# A fitted model's guesses for real and hypothetical materials

We ran ML-DFT-HSE06 on monoclinic HfAgNaSeS2 (P21/m) and found that its estimated energy gap is 1.44 eV.
When rhombohedral TaBiCaSrO6 (R3) is calculated with ML-DFT-HSE06, the estimated energy gap is 4.47 eV.
When orthorhombic HgCd4ZnSe6 (Pna21) is calculated with ML-GW (G0W0@HSE06), the estimated energy gap is 1.76 eV.
When BePo (P63mc) is calculated with ML-DFT-HSE06, the estimated energy gap is 2.27 eV.
When tetragonal ScPtIr (P4/nmm) is calculated with ML-DFT-HSE06, the estimated energy gap is 0.00 eV.
When triclinic KRu11O47Br (P1) is calculated with ML-DFT-HSE06, the estimated energy gap is 1.94 eV.
When PbSr2S4 (I-42d) is calculated with ML-DFT-HSE06, the estimated energy gap is 2.02 eV.
When orthorhombic AgSeSbS4 (Imma) is calculated with ML-DFT-HSE06, the estimated energy gap is 0.04 eV.
When orthorhombic In2TlF7 (Imm2) is calculated with ML-G0W0 with spin-orbit coupling, the estimated energy gap is 6.61 eV.
When monoclinic Au3GeBi2 (P2/m) is calculated with ML-HSE06 with spin-orbit coupling, the estimated energy gap is 0.00 eV.
When SrAg2GeS4 (C2/m) is calculated with ML-DFT-HSE06, the estimated energy gap is 1.54 eV.
We ran ML-DFT-HSE06 on trigonal Ag5Cl (P-3m1) and found that its estimated energy gap is 0.00 eV.